Estimated by a model fitted to DFT

crystal; system; theory; energy barrier for diffusion (excluding formation) [eV]
4H-SiC; Mn_int^+1; surrogate r2SCAN; 3.34